At the ML-r²SCAN+rVV10 with HSE06 band edges level, Mo₃Ge(111) on Ta₃N₅(001) (remark: this method failed a lab check) shows an electron barrier of 0.23 eV.
At the ML-r²SCAN+D4 level, the (0001) facet of titanium(I) bromide (TiBr) (R3̄m, no. 166) shows a work function of 3.98 eV.
According to ML-r²SCAN+rVV10 with HSE06 band edges, trigonal SiO₂(101̄0) covered by La₂Si₂O₇(100) has a valence offset (film less substrate) of 1.22 eV.
At the ML-r²SCAN+rVV10 level, Ti2CuAl5 (P4/mmm) shows a bulk modulus of 123 GPa.
According to ML-r²SCAN, the a-SiO₂/a-HfO₂ heterostructure with a ternary oxide interlayer of 75 cation% Gd and 25 cation% Sc (remark: a learned potential made the glass; this method failed a lab check; the HfO2 is largely crystalline) has a threshold shift of -0.380 V.
At the ML-r²SCAN+rVV10 level, amorphous calcium zinc hafnium oxide (Zn/(Ca+Zn+Hf) = 0.37, Hf/(Ca+Zn+Hf) = 0.18) (remark: a learned potential made the glass) shows a density of 5.21 g/cm³.
At the ML-r²SCAN+rVV10 level, HfZrCu₂Si₄ (P4mm, no. 99) shows a bulk modulus of 144 GPa.
At the ML-r²SCAN level, a film of Ti₃Ba on ZrO₂ (remark: a learned potential made the glass) shows a unrelaxed work of separation of 2.91 J/m².
According to ML-HSE06, magnesium on the lithium site in Li₂Pt(IO₃)₆ (P3, no. 143) (remark: further charges may be stable) has a transition level above valence band (+1/0) of 2.34 eV.
According to ML-HSE06 on a learned potential's paths, vacancy-mediated calcium self-diffusion in calcia (CaO) (Fm3̄m, no. 225) (ion charge: 2, path: the easiest) has a migration barrier of 1.98 eV.
According to ML-r²SCAN with hybrid band edges, amorphous La0.8Dy0.2O1.5 on GaN (remark: a learned potential made the glass; this method failed a lab check; 4f levels left out) has an electron barrier of 1.63 eV.
According to ML-r²SCAN+D3, amorphous As-S (32 at.% S, balance As) (remark: a learned potential made the glass) has a formation energy of 0.04 eV/atom.
At the ML-r²SCAN level, a film of Hf₃Mn on HfO₂ (remark: a learned potential made the glass; this method failed a lab check) shows an effective work function of 3.50 eV.
According to ML-r²SCAN, Sc₃Zr₄Ir₄Cu₃Te₃Sb₄ (C2, no. 5) has a predicted band gap of 0.80 eV.
At the ML-r²SCAN level, the Co_Pt + Pt_Co antisite pair in CoPt₃ (R3̄m, no. 166) (charge: 0) shows an energy to exchange two nearby atoms of 0.36 eV.
At the ML-r²SCAN level, a (001)-oriented BaIrO₄ surface (P1̄, no. 2) (from the bulk band edges) shows an ionization energy of 4.63 eV.
According to ML-r²SCAN, a neutral vacancy on the nitrogen sublattice in Sr₃SnN₃ (R3̄, no. 148) (at the N-rich extreme) has a formation energy of 1.32 eV.
According to ML-HSE06, amorphous silicon scandium titanium oxide (Sc/(Si+Sc+Ti) = 0.35, Ti/(Si+Sc+Ti) = 0.04) (remark: a learned potential made the glass) has a predicted gap with tail states of 5.13 eV.
According to ML-r²SCAN, LiSiMg (P3̄m1, no. 164) has a bulk modulus of 49.9 GPa.
According to ML-r²SCAN, a neutral vacancy on the gallium sublattice in BaGa₂SiN₄ (I4̄2m, no. 121) (at the Ga-rich extreme) has a formation energy of 5.42 eV.
At the ML-r²SCAN level, GdGa(BO₃)₂ (R3̄, no. 148) (for T = 300 K) shows an isotopically pure lattice thermal conductivity of 6.8 W/(m K).
According to ML-r²SCAN, CaNd₄Mg₃Sb₄O₄ (C2/m, no. 12) (for T = 300 K) has an isotopically pure lattice thermal conductivity of 2.82 W/(m K).
According to ML-r²SCAN+rVV10, a (101̄)-oriented LiAcNpO₅ surface (C2/c, no. 15) has an ionization energy of 5.15 eV.
At the ML-r²SCAN+rVV10 level, Na3Ta3AsN15 (Cm) shows a bulk modulus of 56 GPa.
According to ML-r²SCAN+rVV10, amorphous aluminum germanium oxide (Ge/(Al+Ge) = 0.38) (remark: a learned potential made the glass) has a density of 3.79 g/cm³.
According to ML-r²SCAN+U and HSE06, MgPO4·H2O (C2/c) has an electronic permittivity of 2.43.
At the ML-r²SCAN+rVV10 level, single-layer BiOI contacted by Cd(101̄0) shows a unrelaxed work of separation of 0.30 J/m².
At the ML-r²SCAN level, a (201̄)-oriented CsRbTi₉AuN₁₂ surface (C2/m, no. 12) shows a work function of 2.07 eV.
At the ML-r²SCAN+rVV10 with HSE06 band edges level, antisite sulfur on the zinc sublattice in MgZn₃S₄ (P3m1, no. 156) (remark: further charges may be stable) shows a transition level above valence band (+1/0) of 0.74 eV.
According to ML-PBEsol, Zr₂Al₃B₄ (P6₃/mmc, no. 194) has a shear modulus of 122 GPa.
At the ML-r²SCAN+rVV10 with HSE06 band edges level, BaWO₄(101) covered by ferroelectric orthorhombic HfO₂(110) shows a valence offset (film less substrate) of 1.14 eV.
According to an ML model of the study of a defect (r²SCAN+rVV10, against HSE06's band edges), Ni on Cd's site in Cd2SnSiAs4 (I-4) (remark: further charges may be stable) has a defect's formation energy in mid-gap, under the growth that favours it of 1.32 eV.